According to ML-DFT (r2SCAN), RhO2 on a ZnO(0001) substrate has an interface energy of 1.37 J m⁻². According to ML-DFT (r2SCAN), a neutral vacancy on the Ti sublattice in YTi7C2N6 [P-3] (titanium chemical potential at its upper limit) has an E_f of 3.79 eV. According to ML-DFT (r2SCAN), the Ge–Fe exchange defect in Fe4GeSi3 [R3] (charge: 0) has a ΔE for site exchange of a nearby atom pair of 2.42 eV. At the ML-r²SCAN+rVV10 level, C3Bi5As [P-1] shows a formation energy per atom of 0.03 eV atom⁻¹. At the ML-r²SCAN+rVV10 level, a (11-20)-oriented surface of GeNF [R3m] shows a surface energy per unit area of 1.22 J m⁻². At the ML-r²SCAN+rVV10 level, Ce12MnAl4Fe3S28 [P2_1/c] (temperature: 300) shows an isotopically pure average lattice thermal conductivity at 300 K (r2SCAN, BTE) of 1.15 W/m-K. At the ML-r²SCAN+rVV10 level, AcCl3 [R3] (for T = 300 K) shows an isotopically pure lattice thermal conductivity of 1.46 W/m-K. According to ML-r²SCAN+rVV10, K9Ga25S20 [P-43m] has an estimated band gap Eg of 0.40 eV. At the ML-r²SCAN+rVV10 level, a-ZrO2–Bi2O3 (75.8 mol% ZrO2, 24.2 mol% Bi2O3) (remark: a learned potential made the glass) shows a mass density (ρ) of 6.78 g/cm^3. According to ML-r²SCAN+U, Ca2Mn2Nb2SnO11 [R3] (for T = 300 K) has an isotopically pure lattice thermal conductivity of 3.8 W/m-K. At the ML-r²SCAN+rVV10 with HSE06 band edges level, Se on P's site in Sr3P4 [Fdd2] (remark: further charges may be stable) shows an acceptor ionization energy (0/−) of 0.94 eV. At the ML model of a dielectric-dependent hybrid + spin-orbit coupling level, the Ca0.5Pb0.5Zr0.25Ti0.75O3/YScxIn1−xO3 (x = 0.75) interface, (001) orientation, at the in-plane lattice constant of BiAl0.25Sc0.75O3 (remark: this method failed a lab check) shows a hole barrier from Ca0.5Pb0.5Zr0.25Ti0.75O3 into YSc0.75In0.25O3 of 1.27 eV. According to ML-r²SCAN+rVV10 with HSE06 band edges, a Fm-3m NaBr(100)/I-42d CuInSe2(110) heterostructure has a hole barrier from NaBr into CuInSe2 of -2.29 eV. At the ML-r²SCAN with HSE06 band edges level, a Sn-for-Rb substitution in Dion–Jacobson perovskite RbSr2Nb3O10 (under the most favorable growth conditions for the defect) (remark: further charges may be stable) shows a defect formation energy E^f for a mid-gap Fermi level of 0.10 eV. According to ML-DFT (r2SCAN), SMo6Al [C2/m] has an estimated band gap Eg of 0.00 eV. According to ML-r²SCAN+rVV10, LiTa2MnPoSe5 [P4mm] has an estimated band gap Eg of 0.00 eV. At the ML-r²SCAN+U level, Mg3CrO6 [R3] shows an electron band mass of 4.5 m0. According to ML-r²SCAN with HSE06 band edges, Ca vacancy in Ca3SnO [Pm-3m] (remark: further charges may be stable) has an acceptor ionization energy (0/−) of 0.00 eV. According to ML-HSE06 with spin-orbit coupling where it matters, averaged at 300 K, over all directions, Rb2Tl2HgMn5Te8 [Pba2] has a ⟨mh*⟩ (HSE06) of 1.03 m0. At the ML-DFT (r2SCAN) level, Mg6IrTl2 [P-62m] shows a shear modulus G of 23.8 GPa. According to an ML model of a dielectric-dependent hybrid + spin-orbit coupling, the La0.5Y0.5Al0.25Sc0.75O3/KTaO3 interface, (001) orientation, at the in-plane lattice constant of NdScO3 (remark: this method failed a lab check) has a hole barrier from La0.5Y0.5Al0.25Sc0.75O3 into KTaO3 of -0.01 eV. At the ML-r²SCAN+rVV10 level, bilayer TaCa2Se3 (remark: this method failed a lab check) shows an energy per unit area required to separate the layers of 0.358 J m⁻². At the ML-DFT (r2SCAN) level, Al2O3 covered by Ir3Cu (remark: a learned potential made the glass) shows an unrelaxed work of adhesion of 1.47 J m⁻². At the ML-DFT (r2SCAN) level, Fe85B11Ga4 metallic glass (remark: a learned potential made the glass) shows a formation energy relative to the pure elements of 0.07 eV atom⁻¹. According to ML-r²SCAN with HSE06 band edges, a U-for-Na substitution in NaZnPO4 [P2_1/c] (under the most favorable growth conditions for the defect) (remark: further charges may be stable) has a defect formation energy E^f for a mid-gap Fermi level of 1.55 eV. According to ML-r²SCAN+rVV10, Fm-3m YN(100) on P-3m1 Ge2Sb2Te5(0001) (remark: this method failed a lab check) has a work per unit area to separate the interface into two free surfaces of 0.51 J m⁻². At the ML-hybrid DFT (HSE06) level, a (2 -1 0)-oriented surface of Tl2Ir2P2Se6 [P-1] (from the bulk band edges) shows an ionisation energy of 5.53 eV. According to ML-DFT (r2SCAN), a (1 1 0)-oriented surface of RhGe [Pm-3m] has an E_ads(H) from r2SCAN of -0.09 eV. At the ML-r²SCAN+rVV10 level, the (021) surface of K3AuGe4 [Pmmn] shows a surface energy per unit area of 0.43 J m⁻². According to ML-DFT (r2SCAN), a (1 0 0)-oriented surface of Cs2LiTlF6 [Fm-3m] has a surface energy per unit area of 0.32 J m⁻². At the ML-r²SCAN+rVV10 level, bilayer Sb4Te3Se3 (remark: this method failed a lab check) shows an energy per unit area required to separate the layers of 0.310 J m⁻². At the ML-DFT (r2SCAN) level, PdSn on a Si(111) substrate shows an interface energy of 0.55 J m⁻².